Estimates, from a fitted model

For each compound: ML-estimated θ_D [K]; ML-estimated bulk modulus B [GPa]
Lu2InNi2 [P4/mbm]: 243 89
Ce3Ge6Cu4: 308 89
C4Ir2O: 299 140
Mn2ZrPtRh2In3: 263 137
ZrAs1.58S0.156Se0.234: 361 119
V2As5: 387 107
Ba0.92Ni4Sb5.51Sn6.49: 266 84
Na0.6Mg0.04Cu0.96O2: 363 56